Calculated results with some random noise added

4H-carborundum, aluminum atom occupying a silicon lattice site adjacent to fluorine at an interstitial site by approximate DFT-HSE06 → Eb (positive if bound) for Fermi energy at the conduction band edge -0.15 eV
monoclinic ZrO2 (P21/c), La on Zr's site next to Ta on Zr's site by approximate DFT-HSE06 → Eb (positive if bound) for (La_Zr–Ta_Zr)• from La_Zr× + Ta_Zr• 0.11 eV
cubic Y2O3 (Ia-3), Hf on Y's site next to Zr on Y's site by approximate DFT-HSE06 → Eb (positive if bound) for neutral pair from neutral constituents 0.47 eV
CuAu-I ordered In0.5Ga0.5As (#115), silicon atom occupying a gallium lattice site adjacent to a gallium-site vacancy, ordered alloy structure by approximate DFT-HSE06 (remark: Si_Ga–v_Ga(-2) can rearrange into a lower defect; Si_Ga–v_Ga can rearrange into a lower defect; v_Ga can rearrange into a lower defect) → Eb (positive if bound) for (Si_Ga–V_Ga)′′ from Si_Ga• + V_Ga′′′ 0.69 eV
elemental silicon (Si), substitutional boron adjacent to iron at an interstitial site by approximate DFT-HSE06 → Eb (positive if bound) for Fermi energy at the valence band edge 0.9 eV
o-hafnium(IV) oxide (#29), nitrogen atom occupying an oxygen lattice site adjacent to a scandium atom occupying a hafnium lattice site by approximate DFT-HSE06 (remark: the host may rearrange around N_O–Sc_Hf(+4); N_O–Sc_Hf(+4) may not be converged; the host may rearrange around N_O(+5); N_O(+5) may not be converged) → Eb (positive if bound) for (N_O–Sc_Hf)•••• from N_O••••• + Sc_Hf′ 1.74 eV
disilicon dinitride oxide (Si2N2O) (#36), aluminum atom occupying a silicon lattice site adjacent to an oxygen-site vacancy by approximate DFT-HSE06 → Eb (positive if bound) for (Al_Si–V_O)′ from Al_Si′ + V_O× 0.18 eV
h-boron nitride (#194), beryllium atom occupying a boron lattice site adjacent to a boron-site vacancy by approximate DFT-HSE06 (remark: Be_B–v_B(0) can rearrange into a lower defect; Be_B–v_B(0) has rearranged away from the named sites; Be_B–v_B can rearrange into a lower defect; v_B can rearrange into a lower defect) → Eb (positive if bound) for neutral pair from neutral constituents 2.02 eV
ordered Hf0.5Zr0.5O2 (#7), gallium atom occupying a hafnium lattice site adjacent to a titanium atom occupying a hafnium lattice site, ordered alloy structure by approximate DFT-HSE06 → Eb (positive if bound) for neutral pair from neutral constituents 0.92 eV
2H-moly disulfide (#194), rhenium atom occupying a molybdenum lattice site adjacent to a molybdenum-site vacancy by approximate DFT-HSE06 (remark: the donor level of Re_Mo is probably too deep) → Eb (positive if bound) for Fermi energy at the valence band edge 0.61 eV
zinc-blende GaP (F-43m), N on P's site next to a vacancy of Ga by approximate DFT-HSE06 (remark: N_P–v_Ga can rearrange into a lower defect; v_Ga can rearrange into a lower defect) → Eb (positive if bound) for (N_P–V_Ga)′′ from N_P× + V_Ga′′ 1.06 eV
gallium mononitride (GaN), carbon atom occupying a nitrogen lattice site adjacent to a lithium atom occupying a gallium lattice site by approximate DFT-HSE06 (remark: C_N–Li_Ga(+5) can rearrange into a lower defect; C_N–Li_Ga(+5) may not be converged; C_N–Li_Ga can rearrange into a lower defect; the host may rearrange around C_N(+3)) → Eb (positive if bound) for (C_N–Li_Ga)••••• from C_N••• + Li_Ga• + h⁺ 5.98 eV
wurtzite beryllium monoxide (#186), boron atom occupying a beryllium lattice site adjacent to a fluorine atom occupying an oxygen lattice site by approximate DFT-HSE06 (remark: B_Be–F_O can rearrange into a lower defect) → Eb (positive if bound) for (B_Be–F_O)′′ from B_Be′ + F_O′ 2.1 eV
indium gallium zinc oxide (InGaZnO4) (#10), aluminum atom occupying a zinc lattice site adjacent to a lithium atom occupying a zinc lattice site, ordered alloy structure by approximate DFT-HSE06 → Eb (positive if bound) for Fermi energy at the conduction band edge 0.65 eV
c-diindium trioxide, gallium atom occupying an indium lattice site adjacent to a native oxygen interstitial by approximate DFT-HSE06 → Eb (positive if bound) for (Ga_In–O_i)•• from Ga_In× + O_i•• 0.53 eV
monoclinic gallium sesquioxide, titanium atom occupying a gallium lattice site adjacent to a gallium-site vacancy by approximate DFT-HSE06 (remark: v_Ga can rearrange into a lower defect) → Eb (positive if bound) for neutral pair from neutral constituents 2.7 eV
germanium (Ge), bismuth–vacancy pair (E center) by approximate DFT-HSE06 → Eb (positive if bound) for (Bi_Ge–V_Ge)′′ from Bi_Ge• + V_Ge′′′ 2.08 eV
α-quartz germanium(IV) oxide, hafnium atom occupying a germanium lattice site adjacent to an oxygen-site vacancy by approximate DFT-HSE06 → Eb (positive if bound) for neutral pair from neutral constituents -0.42 eV
zinc telluride (ZnTe), phosphorus atom occupying a tellurium lattice site adjacent to a zinc-site vacancy by approximate DFT-HSE06 (remark: P_Te–v_Zn can rearrange into a lower defect) → Eb (positive if bound) for neutral pair from neutral constituents 0.34 eV
gallium monoarsenide (GaAs), boron atom occupying a gallium lattice site adjacent to antisite gallium on the arsenic sublattice by approximate DFT-HSE06 (remark: B_Ga–Ga_As can rearrange into a lower defect) → Eb (positive if bound) for neutral pair from neutral constituents 0.5 eV
corundum (aluminum(III) oxide), oxygen-site vacancy adjacent to hydrogen at an interstitial site by approximate DFT-HSE06 → Eb (positive if bound) for (V_O–H_i)′′′ from V_O′′ + H_i′ 0.54 eV
hafnon (hafnium(IV) silicate), phosphorus atom occupying a silicon lattice site adjacent to antisite silicon on the hafnium sublattice by approximate DFT-HSE06 (remark: P_Si–Si_Hf(-4) may not be converged; the host may rearrange around P_Si–Si_Hf(-4)) → Eb (positive if bound) for (P_Si–Si_Hf)′′′′ from P_Si′′ + Si_Hf′′ 1.79 eV
zinc-blende GaSb (F-43m), Be on Ga's site next to a vacancy of Sb by approximate DFT-HSE06 (remark: v_Sb can rearrange into a lower defect) → Eb (positive if bound) for Fermi energy at mid-gap 0.21 eV
rutile SnO2 (P42/mnm), In on Sn's site next to Zn on Sn's site by approximate DFT-HSE06 (remark: the host may rearrange around In_Sn–Zn_Sn(0)) → Eb (positive if bound) for (In_Sn–Zn_Sn)× from In_Sn× + Zn_Sn× 1.12 eV